Predictions of a model fitted to DFT for possibly hypothetical materials.

Calculations on melt-quenched amorphous Ge-Sn-Ti-O (cation ratio Ge:Sn:Ti = 53:25:22) with ML-r²SCAN+rVV10 (remark: a learned potential made the glass) yield a material density of 4.5 g/cm³.
Calculations on ScSn2 on Si(111), with segregated Mo with ML-r²SCAN with HSE06 band edges (remark: this method failed a lab check) yield an n-type SBH of 0.3 eV.
With ML-RPBE, we obtain for the (0001) facet of Ca2Ga3Ge (space group P3m1) a DFT-RPBE adsorption energy E_ads of N of -0.2 eV.
With ML-r2SCAN, we obtain for the (100) facet of Ir4O11 (space group Pnma) a work function of 6.8 eV.
Calculations on KMgF3(100) on top of BAs(110) with ML-r²SCAN+rVV10 with HSE06 band edges yield a valence-band edge of the film above that of the substrate of -3.6 eV.
Calculations on NaInBr4 (space group P2_12_12_1) with ML-r²SCAN+rVV10 yield a predicted band gap E_g of 3.3 eV.
With ML-r²SCAN+U, we obtain for CoNiMnF6 (space group P42nm) a shear modulus μ of 35 GPa.
With ML-r2SCAN, we obtain for CrGeO3 (space group P-31m) a shear modulus μ of 68 GPa.
With ML-r2SCAN, we obtain for Ir3Ru on amorphous HfO2 (remark: a learned potential made the glass) a rigid work of separation of 2.0 J/m^2.
Calculations on CaZn2(PO4)2 (space group P-1) with ML-HSE06 yield a predicted band gap E_g of 5.9 eV.
With an ML model of a learned potential, we obtain for amorphous Si59Ti28Sc13 oxide a mass density ρ_m of 2.7 g/cm³.
With an ML model of a dielectric-dependent hybrid with spin–orbit coupling, we obtain for the junction between BaTi0.5Hf0.5O3 and YScO3, pseudomorphic on BaHf0.5Ti0.5O3(001) (remark: this method failed a lab check) a conduction-band edge of the second layer above that of the first layer of 2.2 eV.
With ML-r²SCAN+rVV10, we obtain for Pb3GeI8 (space group R-3m) a hole eff. mass of 1.3 m_e.
Calculations on In10MoP7F52 (space group Cc) with ML-GW (G0W0 from r²SCAN) yield a predicted band gap E_g of 4.0 eV.
Calculations on F_S in LiAg7Rh8S16 (space group Cm) (at the allowed chemical potentials that minimize its formation energy) with ML-r²SCAN with HSE06 band edges (remark: further charges may be stable) yield a formation energy (E_F = E_g/2) of 1.3 eV.
With ML-r²SCAN+rVV10, we obtain for melt-quenched amorphous yttrium barium zirconium oxide (Ba/(Y+Ba+Zr) = 0.37, Zr/(Y+Ba+Zr) = 0.15) (remark: a learned potential made the glass) a formation energy per atom of -3.5 eV/atom.
With ML-r2SCAN, we obtain for Sr2Nb2O5 (space group I4/mmm) a predicted band gap E_g of 0.0 eV.
With ML-r²SCAN+rVV10, we obtain for 2L-In2Te5 (SG 15) (remark: this method failed a lab check) a separation energy per unit area of 0.28 J/m^2.
Calculations on As2Te3(201) on BiScO3(010) with ML-r²SCAN+rVV10 (remark: this method failed a lab check) yield a work of separation per unit area of 0.3 J/m^2.
With ML-r²SCAN with HSE06 band edges, we obtain for V_As in Cs2NaGe3As (space group P2_13) (remark: further charges may be stable) an ε(0/+1) − E_v of 1.1 eV.
Calculations on the (0001) facet of CaScPd2Ga2 (space group P-3m1) with ML-r2SCAN yield a work function of 2.2 eV.
With ML-HSE06, we obtain for BaZnAg2Se2F2 (space group P-1) a predicted band gap E_g of 2.0 eV.
Calculations on neutral V_Ni in BiNiO3 (space group R-3c) (Ni-rich) with ML-r²SCAN+U yield an E_f of 3.0 eV.
Calculations on TiSi(210) with a Cu(001) overlayer with ML-r²SCAN+rVV10 (remark: this method failed a lab check) yield an interface separation energy of 3.0 J/m^2.